crystalline Mo3HfC4/a-SiO2 gate stack by ML-r²SCAN (remark: a learned potential made the glass; this method failed a lab check) → effective workfunction Φ_eff 4.10 eV
orthorhombic PtSi (011) contact on tetragonal Ca4As2O (001) by ML-r2SCAN+rVV10 with HSE06 band edges (remark: this method failed a lab check) → Schottky barrier height for electrons 0.75 eV
tetragonal Sc16Ga4Cu4Ag3Pd7 [P4] by ML-r²SCAN → bulk modulus B_0 103 GPa
Ca12V3Mo [P213] by ML-r²SCAN → estimated VBM–CBM gap 0.00 eV
a-Zr-Nb (29 at.% Nb, balance Zr) by ML-r²SCAN (remark: a learned potential made the glass) → ρ 6.99 g/cc
monoclinic Rb4GaAl2Si3O12Br(010) [Cc] by ML-r²SCAN → ionization potential 5.18 eV
trigonal Na2Li4La2P3N [P-3m1], temperature: 300 by ML-r²SCAN → directionally averaged lattice thermal conductivity κ_l at 300 K for a monoisotopic composition (Peierls–Boltzmann equation, r2SCAN) 2.62 W/m·K
tetragonal Li3ScMn2NbTe6S3 [P4mm] by ML-r²SCAN → enthalpy of formation -0.97 eV atom⁻¹